Bi2MgO6(100) (P4_2/mnm)/ZrO2(010) (Pbca) by ML-r²SCAN+rVV10 → interfacial dipole shift 0.49 eV
Zr2InN(0001) (P6_3/mmc)/SnS2(0001) (P-3m1) by ML-r²SCAN+rVV10 → interfacial dipole shift -1.22 eV
CsAuCl3(112) (I4/mmm)/BaZrO3(110) (Pm-3m), lattice match 2 by ML-r²SCAN+rVV10 → interfacial dipole shift 0.09 eV
TeO3(0001) (R-3c)/GaF3(0001) (R-3c), lattice match 3 by ML-r²SCAN+rVV10 → interfacial dipole shift -0.64 eV
Cu2ZnSnS4(100) (I-4)/InP(100) (F-43m) by ML-r²SCAN+rVV10 → interfacial dipole shift -0.16 eV
P63/mmc Ti2AlC(0001) on F-43m SiC(100) by ML-r²SCAN+rVV10 → interfacial dipole shift -1.41 eV
Ba3W2O9(11-23) (R-3c)/ZnS(110) (F-43m) by ML-r²SCAN+rVV10 → interfacial dipole shift -1.29 eV
C2/c SrGa4O7(100) on Pbca ZnAs(001) by ML-r²SCAN+rVV10 → interfacial dipole shift 0.28 eV